Ga7FeO12 (P-1), Fe and Ga on each other's sites, charge: 0 / ML-r2SCAN / total energy change on exchanging the positions of two nearby atoms: 0.5 eV
BiSc3S4F4 (P-4, #81), one scandium and one fluorine atom with their lattice sites swapped, charge: 0 / ML-r2SCAN / total energy change on exchanging the positions of two nearby atoms: 5.3 eV
Cu2SiO4 (Pnma, #62), one silicon and one copper atom with their lattice sites swapped, charge: 0 / ML-r2SCAN / total energy change on exchanging the positions of two nearby atoms: 3.8 eV
AuAgY (Cmcm, #63), one gold and one yttrium atom with their lattice sites swapped, charge: 0 / ML-r2SCAN / total energy change on exchanging the positions of two nearby atoms: 2.6 eV
Ti4C2TeP (P-6m2, #187), one tellurium and one titanium atom with their lattice sites swapped, charge: 0 / ML-r2SCAN / total energy change on exchanging the positions of two nearby atoms: 6.9 eV
SnInPd4Mg2 (P1, #1), one indium and one palladium atom with their lattice sites swapped, charge: 0 / ML-r2SCAN / total energy change on exchanging the positions of two nearby atoms: 1.1 eV
Ge3Pd5 (Cmmm, #65), one germanium and one palladium atom with their lattice sites swapped, charge: 0 / ML-r2SCAN / total energy change on exchanging the positions of two nearby atoms: 1.1 eV
Pt5La (P6/mmm, #191), one lanthanum and one platinum atom with their lattice sites swapped, charge: 0 / ML-r2SCAN / total energy change on exchanging the positions of two nearby atoms: 5.1 eV
Rh7Tb4Si6 (Im-3m, #229), one silicon and one rhodium atom with their lattice sites swapped, charge: 0 / ML-r2SCAN / total energy change on exchanging the positions of two nearby atoms: 2.1 eV
InPdLa (Pnma, #62), one indium and one palladium atom with their lattice sites swapped, charge: 0 / ML-r2SCAN / total energy change on exchanging the positions of two nearby atoms: 0.9 eV
Ir3Ta (P63/mmc, #194), one iridium and one tantalum atom with their lattice sites swapped, charge: 0 / ML-r2SCAN / total energy change on exchanging the positions of two nearby atoms: 3.3 eV
CrSiF6 (I4/mmm, #139), one chromium and one silicon atom with their lattice sites swapped, charge: 0 / ML-r2SCAN+U / total energy change on exchanging the positions of two nearby atoms: 2.4 eV
Ti3Cd2O8 (C2/m, #12), one cadmium and one titanium atom with their lattice sites swapped, charge: 0 / ML-r2SCAN / total energy change on exchanging the positions of two nearby atoms: 1.4 eV
Sb8S9 (R-3m, #166), one antimony and one sulfur atom with their lattice sites swapped, charge: 0 / ML-r2SCAN+rVV10 / total energy change on exchanging the positions of two nearby atoms: 0.6 eV
GaCaSr (C2/m, #12), one gallium and one calcium atom with their lattice sites swapped, charge: 0 / ML-r2SCAN / total energy change on exchanging the positions of two nearby atoms: 1.5 eV
Hf2SeS3 (Cm, #8), one sulfur and one selenium atom with their lattice sites swapped, charge: 0 / ML-r2SCAN+rVV10 / total energy change on exchanging the positions of two nearby atoms: 0.0 eV
orthorhombic Mo3Sc2O12, one scandium and one molybdenum atom with their lattice sites swapped, charge: 0 / ML-r2SCAN / total energy change on exchanging the positions of two nearby atoms: 5.1 eV
Mn3RuLa2Si4 (P-4m2, #115), one manganese and one ruthenium atom with their lattice sites swapped, charge: 0 / ML-r2SCAN / total energy change on exchanging the positions of two nearby atoms: 0.1 eV
ZrZnN2 (Pna21, #33), one zirconium and one zinc atom with their lattice sites swapped, charge: 0 / ML-r2SCAN / total energy change on exchanging the positions of two nearby atoms: 1.4 eV
Zn2Hg2MgSe5 (I-4m2, #119), one zinc and one magnesium atom with their lattice sites swapped, charge: 0 / ML-r2SCAN+rVV10 / total energy change on exchanging the positions of two nearby atoms: -0.1 eV
FeLaCaN2 (Pnma, #62), one calcium and one lanthanum atom with their lattice sites swapped, charge: 0 / ML-r2SCAN / total energy change on exchanging the positions of two nearby atoms: 0.2 eV
InZnAgTe3 (Cm, #8), one indium and one zinc atom with their lattice sites swapped, charge: 0 / ML-r2SCAN / total energy change on exchanging the positions of two nearby atoms: 0.0 eV
Ru3Th4La2 (P63mc, #186), one thorium and one ruthenium atom with their lattice sites swapped, charge: 0 / ML-r2SCAN / total energy change on exchanging the positions of two nearby atoms: 2.4 eV
AlMg6O8 (Fm-3m, #225), one magnesium and one aluminum atom with their lattice sites swapped, charge: 0 / ML-r2SCAN+U / total energy change on exchanging the positions of two nearby atoms: 0.6 eV
Bi5SrO9 (P1, #1), one strontium and one bismuth atom with their lattice sites swapped, charge: 0 / ML-r2SCAN / total energy change on exchanging the positions of two nearby atoms: 0.2 eV
YRhGe2 (Immm), Ge and Rh on each other's sites, charge: 0 / ML-r2SCAN / total energy change on exchanging the positions of two nearby atoms: 1.7 eV
GaZr2 (I4/mcm, #140), one gallium and one zirconium atom with their lattice sites swapped, charge: 0 / ML-r2SCAN / total energy change on exchanging the positions of two nearby atoms: 2.5 eV
Zr3Si (P63/mmc), Zr and Si on each other's sites, charge: 0 / ML-r2SCAN / total energy change on exchanging the positions of two nearby atoms: 2.2 eV
Sr5In2As (I4/mcm), As and In on each other's sites, charge: 0 / ML-r2SCAN / total energy change on exchanging the positions of two nearby atoms: 0.6 eV
Al3Ca5 (I4/mcm, #140), one aluminum and one calcium atom with their lattice sites swapped, charge: 0 / ML-r2SCAN / total energy change on exchanging the positions of two nearby atoms: 1.5 eV
Mo4BiAgO14 (I4, #79), one silver and one bismuth atom with their lattice sites swapped, charge: 0 / ML-r2SCAN / total energy change on exchanging the positions of two nearby atoms: 0.2 eV
SnIn12Ge3P16 (P21/c, #14), one tin and one indium atom with their lattice sites swapped, charge: 0 / ML-r2SCAN+rVV10 / total energy change on exchanging the positions of two nearby atoms: -0.2 eV